ML-r2SCAN+rVV10 gives a (112̄0)-oriented rhombohedral Ba₆W₂ON₆ surface (#148) an ionization potential of 2.10 eV.
ML-DFT (r2SCAN) predicts that tetragonal V₂NiPt₆ (#87) has a plasma frequency of 3.09 eV.
ML-HSE06 + SOC predicts that In0.9375Al0.0625As/In0.375Al0.625As0.25Sb0.75 on In0.25Al0.75Sb(001) (remark: this method failed a lab check) has a conduction-band edge of In₀.₃₇₅Al₀.₆₂₅As₀.₂₅Sb₀.₇₅ above that of In₀.₉₃₇₅Al₀.₀₆₂₅As of 1.09 eV.
ML-DFT (r2SCAN) gives tetragonal Ba₁₆Zn₃Ag₉Au₄ (#115) a formation energy per atom of -0.33 eV per atom.
ML-DFT (r2SCAN) gives Co in dilute solid solution in Au (gold) a solution energy relative to the elemental solute of 0.64 eV.
ML-DFT (r2SCAN) predicts that Sc₅Si₃/InAlAs₂(001) has an interfacial energy σ of -0.38 J/m2.
ML-DFT (r2SCAN) predicts that hexagonal Mn₂Cu₃Ge (#194) has a plasma frequency of 3.12 eV.
ML-r2SCAN on a learned potential's paths predicts that v_{O} migration in rhombohedral Ti₃O (#167) (path: the easiest) has an Em of 2.45 eV.
ML-r2SCAN, quasi-harmonic to first order gives tetragonal La₃Si₆As₁₁ (#100) an average linear CTE at 300 K (r2SCAN) of 8.7 ppm/°C.
ML-r2SCAN+rVV10 predicts that a (0001)-oriented rhombohedral MgZnBe₄N₄ surface (#160) has an ionization potential of 3.95 eV.
ML-r2SCAN with HSE06 band edges gives P_{O} in trigonal Ba₃Bi₂WO₉ (#165) (at the defect's most favorable μ limit) (remark: further charges may be stable) a midgap formation energy of 5.35 eV.
ML-RPBE predicts that a (1 0 0)-oriented cubic Ta₆Pd₁₆Al₇ surface (#225) has a ΔE_ads(CH₃) at the RPBE level of 0.20 eV.